Machine-learning estimates, not calculations

Compound & Theory & Remark & Work of separation [J/m²] \\
\hline
hexagonal MgB2 (0001) grown on rhombohedral Ti8C5 (01-15) & ML-r2SCAN+rVV10 & - & 5.1 \\
marcasite-type CuSe2 (101) grown on cubic Si (100) & ML-r2SCAN+rVV10 & this method failed a lab check: work of separation & 1.6 \\
hexagonal Nb3Te4 (10-10) grown on tetragonal CaHCl (001) & ML-r2SCAN+rVV10 & this method failed a lab check: work of separation & 0.3 \\
rhombohedral Pt3Te4 (0001) grown on chalcopyrite CaGeN2 (110) & ML-r2SCAN+rVV10 & this method failed a lab check: work of separation & 0.6 \\